Surrogate-model predictions

R-3c Ti2O3(0001) on I4/mmm In(101) by ML-predicted r2SCAN+rVV10 → separation work 1.51 J/m²
Im-3m W (110) on top of Pm-3m TiRu (110) by ML-predicted r2SCAN+rVV10 → separation work 6.47 J/m²
P21/m Ir4Si5 (001) on top of Pnma TlF3 (010) by ML-predicted r2SCAN+rVV10 (remark: this method failed a lab check: work of separation) → separation work 3.52 J/m²
I4/mcm Fe2B(101) on Fm-3m NiSi2(111) by ML-predicted r2SCAN+rVV10 → separation work 3.69 J/m²
I-42m Ag2ZnSnS4 (001) on top of Pa-3 FeS2 (100) by ML-predicted r2SCAN+rVV10 → separation work 0.74 J/m²
P-3m1 MgO2H2 (0001) on top of P21 Te2O5 (100) by ML-predicted r2SCAN+rVV10 → separation work 0.49 J/m²
F-43m VFeSb (110) on top of R-3m CuGaO2 (01-12) by ML-predicted r2SCAN+rVV10 → separation work 1.29 J/m²
P63/mmc BaNiO3 (10-10) on top of P3121 GaPO4 (10-10) by ML-predicted r2SCAN+rVV10 → separation work 0.48 J/m²
Pnma ZrPtGe(001) on P42/nmc Nb4O5(201) by ML-predicted r2SCAN+rVV10 → separation work 2.24 J/m²
Fd-3m HfMo2 (110) on top of Fm-3m Cs2TeCl6 (110) by ML-predicted r2SCAN+rVV10 (remark: this method failed a lab check: work of separation) → separation work 2.21 J/m²
R-3c GaF3 (10-14) on top of I41/a HfGeO4 (001) by ML-predicted r2SCAN+rVV10 → separation work 1.39 J/m²
Pm-3m NbRh3(100) on Pm-3m ScRh3(111) by ML-predicted r2SCAN+rVV10 → separation work 4.78 J/m²
Fd-3m YIr2 (110) on top of Fm-3m Pt (100) by ML-predicted r2SCAN+rVV10 → separation work 4.47 J/m²
P213 FeSi (110) on top of Fm-3m Ar (100) by ML-predicted r2SCAN+rVV10 → separation work 0.18 J/m²
P4/mmm TaRu(110) on C2/c Y2SiO5(10-1) by ML-predicted r2SCAN+rVV10 (remark: this method failed a lab check: work of separation) → separation work 1.64 J/m²
Fm-3m HfC (100) on top of Pm-3m HoRh (110) by ML-predicted r2SCAN+rVV10 → separation work 2.5 J/m²
P42/mnm IrO2 (100) on top of P42/mnm SnO2 (110) by ML-predicted r2SCAN+rVV10 (remark: this method failed a lab check: work of separation) → separation work 1.81 J/m²
P42/n Zr3Si (110) on top of Pnma CaTiO3 (010) by ML-predicted r2SCAN+rVV10 (remark: this method failed a lab check: work of separation) → separation work 3.1 J/m²
Pm-3m LaZn(100) on Immm V3B4(001) by ML-predicted r2SCAN+rVV10 → separation work 3.49 J/m²
Pm-3m CoAl (110) on top of Fm-3m ThN (100) by ML-predicted r2SCAN+rVV10 → separation work 2.44 J/m²
NiAl(110) on YF3(111) (β-YF3 structure) by ML-predicted r2SCAN+rVV10 (remark: this method failed a lab check: a work of adhesion's change between two substrates) → ideal work of separation (W_sep) 0.66 J/m²
Pm-3m BaNbO3(111) on P-3m1 MgCl2(0001) by ML-predicted r2SCAN+rVV10 (remark: this method failed a lab check: work of separation) → separation work 0.4 J/m²
interface between Ce (001) and LaOBr (001) (matlockite type) by ML-predicted r2SCAN+rVV10 (remark: this method failed a lab check: a work of adhesion's change between two substrates) → ideal work of separation (W_sep) 0.74 J/m²
R-3m RbTmS2(0001) on Pnma YCuS2(001) by ML-predicted r2SCAN+rVV10 → separation work 0.52 J/m²
P-6m2 WC (10-10) on top of P4/nmm TaMoN (001) by ML-predicted r2SCAN+rVV10 → separation work 2.43 J/m²
Cmcm LaRh(001) on I4/mmm BaO2(001) by ML-predicted r2SCAN+rVV10 (remark: this method failed a lab check: work of separation) → separation work 2.41 J/m²
P-6m2 WN (10-10) on top of I-4 ZnGa2Se4 (001) by ML-predicted r2SCAN+rVV10 (remark: this method failed a lab check: work of separation) → separation work 0.67 J/m²
Pnma BiF3 (010) on top of Pm-3m CsHgF3 (100) by ML-predicted r2SCAN+rVV10 → separation work 0.56 J/m²
interface between Hf (0001) and Ta2O5 (111) (B-type pentoxide type) by ML-predicted r2SCAN+rVV10 (remark: this method failed a lab check: a work of adhesion's change between two substrates) → ideal work of separation (W_sep) 2.77 J/m²
Im-3m W (100) on top of Pnma PdGe (101) by ML-predicted r2SCAN+rVV10 → separation work 3.99 J/m²
Fd-3m MgCu2 (110) on top of Pm-3m NiAl (110) by ML-predicted r2SCAN+rVV10 → separation work 3.05 J/m²
P63/mmc PdTe(10-10) on Pnma LaScO3(001) by ML-predicted r2SCAN+rVV10 (remark: this method failed a lab check: work of separation) → separation work 0.76 J/m²